Machine-learning estimates, not calculations

According to ML-estimated HSE06, the oxygen–lithium complex (O_N–Li_i) in wurtzite gallium(III) nitride has an Eb (neutral pair from neutral constituents, > 0 is attractive) of -0.33 eV.
At the ML-HSE06 level, P on Si's site next to Re on Si's site in diamond cubic Si [Fd-3m] shows an Eb (Fermi energy at mid-gap, > 0 is attractive) of 0 eV.
According to ML-predicted HSE06, the sulfur–copper complex (S_O–Cu_i) in β-gallium(III) oxide has an Eb (S_O^{0} + Cu_i^{-1} -> (S_O-Cu_i)^{-1}, > 0 is attractive) of 0.43 eV.
At the surrogate HSE06 level, the phosphorus–tantalum complex (P_Al–Ta_Al) in theta-aluminum oxide shows an Eb (P_Al^{+2} + Ta_Al^{+2} -> (P_Al-Ta_Al)^{+4}, > 0 is attractive) of -1.62 eV.
According to estimated HSE06, S on C's site next to S on C's site in 3C-SiC [F-43m] has an Eb (Fermi energy at mid-gap, > 0 is attractive) of -1.85 eV.
According to ML-predicted HSE06, the silicon–chromium complex (Si_Sn–Cr_i) in rutile stannic oxide [P4_2/mnm, #136] has an Eb (Si_Sn^{0} + Cr_i^{+3} -> (Si_Sn-Cr_i)^{+3}, > 0 is attractive) of 0.95 eV.
According to ML-predicted HSE06, the indium–vacancy complex (In_Si–Vac_Si) in zinc-blende Si0.5Ge0.5 (an ordered alloy) has an Eb (neutral pair from neutral constituents, > 0 is attractive) of 0.7 eV.
At the estimated HSE06 level, Cl on As's site next to K on Ga's site in CuAu-I ordered InGaAs2 [P-4m2] (an ordered alloy) shows an Eb (Cl_As^{+2} + K_Ga^{-2} -> (Cl_As-K_Ga)^{0}, > 0 is attractive) of 1.94 eV.
According to ML-predicted HSE06, the boron–vacancy complex (B_Zr–Vac_Zr) in zircon (ZrSiO4) has an Eb (B_Zr^{-1} + Vac_Zr^{0} -> (B_Zr-Vac_Zr)^{-1}, > 0 is attractive) of 1.15 eV.
At the ML-predicted HSE06 level, In on Al's site next to Sb on Al's site in wurtzite AlN [P63mc] shows an Eb (In_Al^{0} + Sb_Al^{-2} -> (In_Al-Sb_Al)^{-2}, > 0 is attractive) of 0.21 eV.
At the ML-estimated HSE06 level, the tellurium–beryllium complex (Te_N–Be_i) in beta-silicon nitride shows an Eb (Te_N^{+1} + Be_i^{0} -> (Te_N-Be_i)^{+1}, > 0 is attractive) of 0.82 eV.
At the ML-estimated HSE06 level, B on Hf's site next to Mg on Hf's site in monoclinic HfO2 [P21/c] shows an Eb (B_Hf^{0} + Mg_Hf^{0} -> (B_Hf-Mg_Hf)^{0}, > 0 is attractive) of 1.37 eV.